Neural-network predictions for possibly hypothetical materials (not calculations)

| Compound | Space group | Theory | Rigidity modulus [GPa] |
|---|---|---|---|
| Ca8Zr4Ta12B5C15 | P-3m1 | ML-r²SCAN | 84 |
| HgSc2Te4 | Fd-3m | ML-r²SCAN | 16.6 |
| orthorhombic BaMnPH | Ibam | ML-r²SCAN | 31.4 |
| hexagonal BaSr2Be6Al3As9 | P63 | ML-r²SCAN | 45.2 |
| Cu8Cd3ZrSn4S8Se8 | Imm2 | ML-r2SCAN+rVV10 | 22.4 |
| trigonal Au3In5Sb | P31m | ML-r2SCAN+rVV10 | 17.8 |
| tetragonal Sr3Al6As4S22 | I422 | ML-r²SCAN | 16.1 |
| triclinic KMn4As3 | P1 | ML-r2SCAN+rVV10 | 19.8 |